Dy₂Fe₃Ge₅ (space group P4/mnc) / ML-r2SCAN / D(E_F): 0.385 per eV per atom
Li2V3Cr7Ga2B12 (space group R-3m) / ML-r2SCAN / D(E_F): 0.285 per eV per atom
YAu₂Al₂ (space group I4/mmm) / ML-r2SCAN / D(E_F): 0.433 per eV per atom
Sr₂Zn₄In₃Si (space group P4̄m2) / ML-r2SCAN / D(E_F): 0.369 per eV per atom
Zr₄SiC₃ (space group P6₃/mmc) / ML-r2SCAN / D(E_F): 0.260 per eV per atom
MnCu₃As₂ (space group Pmc2₁) / ML-r2SCAN / D(E_F): 0.181 per eV per atom
Zr₂Al₉GeC₄ (space group I4/mmm) / ML-r2SCAN / D(E_F): 0.190 per eV per atom
Sr₂Mg₁₁In₄IrRh₃ (space group Amm2) / ML-r2SCAN / D(E_F): 0.466 per eV per atom